{"compound": "La12Bi2Sb3C6S", "space_group": "P-6m2", "method": "ML-r2SCAN", "smallest intraband plasma frequency [eV]": 0.63}
{"compound": "Ba3Ga4Co3S12", "space_group": "P4/nmm", "system": "absolute temperature 300 K", "method": "ML-r2SCAN", "anharmonic phonon line width in % of frequency (heat-capacity-weighted average)": 1.88}